Rough figures, taken from calculations and perturbed at random.

According to approximate r²SCAN (Ansatz, on a learned potential's structure, mesh ang: 32), the segregation energy per defect for a (20-21) grain boundary in Ru with S in hole 1 and O for its roomy atom equals -1.51 eV.
The approximate hybrid DFT (HSE06) metastable transition level below conduction band (+2/+1) for the barium–sulfur complex (BaHf–SO) in monoclinic HfO2 is 2.8 eV.
Entry for the nitrogen–vacancy complex (NC–VC) in β-SiC: approximate hybrid DFT (HSE06) transition level above valence band (+3/+2) = 1.58 eV.
Based on approximate DFT (r2SCAN), the migration barrier (within the (0 0 1) plane) for S migration by the interstitial mechanism in La2O3 (P-3m1, hexagonal, charge +2) is estimated at about 0.91 eV.
Based on approximate hybrid DFT (HSE06), the binding energy (positive if they attract) (between neutral defects) for the nitrogen–hydrogen complex (N_O–H_i) in anatase TiO2 is estimated at about 2.72 eV.
As for the crystalline Zr3Mo/a-Al2O3 interface, with 7 interfacial O atoms per nm² (remark: a learned potential made the glass), the unrelaxed work of separation with approximate DFT (r2SCAN) comes out at 3.10 J/m².
For the carbon–magnesium complex (CO–MgHf) in ordered Hf0.5Zr0.5O2 (Pc, an ordered alloy), the metastable transition level above valence band (+2/+1) expected from approximate hybrid DFT (HSE06) is about 4.09 eV.
Density functional theory with approximate hybrid DFT (HSE06) puts the binding energy (positive if they attract) (between neutral defects) for C on N's site next to Zn on Al's site in wurtzite AlN (P63mc) at about 0.69 eV.
Going by approximate DFT (r2SCAN), the top of the highest hop in which the guest moves for diffusion of the P_N-V_N complex in ZrN (Fm-3m, rock-salt) should be about 4.1 eV.
The approximate DFT (r2SCAN) number for the binding energy (positive if they attract) (S_O(+1) + O_i(+1) → S_O–O_i(+2)) of the sulfur–oxygen complex (S_O–O_i) in quartz (SiO2) (P3_221) (remark: S_O–O_i(+2) has rearranged away from the named sites; the host may rearrange around S_O–O_i(+2)) is about 2.90 eV.
